Machine-learning estimates (not first-principles results):

Calculations on tetragonal Fr<sub>2</sub>SrF<sub>4</sub> [I4/mmm] with ML-HSE06 yield a predicted band-gap energy of 7.05 eV. Calculations on monolayer GeSe on Ag(110) with ML-r²SCAN+rVV10 yield an unrelaxed work of separation W<sub>sep</sub> of 0.97 J m-2. With ML-r²SCAN with HSE06 band edges, we obtain for a W<sub>Ta</sub> center in orthorhombic tantalum(V) nitride (remark: further charges may be stable) a (+/0) thermodynamic transition level above the valence band edge of 2.13 eV. Calculations on ZrC(100) [Fm-3m] deposited on ZnO(10-10) [P6<sub>3</sub>mc] with ML-r²SCAN+rVV10 (remark: this method failed a lab check) yield a work of separation (WoS) of 1.50 J m-2. With ML-r²SCAN, we obtain for hexagonal UCuGa [P6<sub>3</sub>/mmc] a predicted band-gap energy of 0.00 eV. With ML-r²SCAN+U, we obtain for orthorhombic CaSeO<sub>2</sub> [Pmmn] a formation energy from the elements of -2.07 eV per atom. With ML-r²SCAN+rVV10 with HSE06 band edges, we obtain for a Bi<sub>Se</sub> center in orthorhombic CaBi<sub>2</sub>Se<sub>4</sub> [Pbam] (at the chemical potential limit most favorable to the defect) (remark: further charges may be stable) a defect formation energy E^f for a mid-gap Fermi level of 1.01 eV. Calculations on monoclinic BaSb<sub>2</sub>O<sub>4</sub> [P2/c] (at a temperature of 300 K) with ML-r²SCAN yield an isotopically pure κ<sub>ph</sub> of 1.59 W/mK.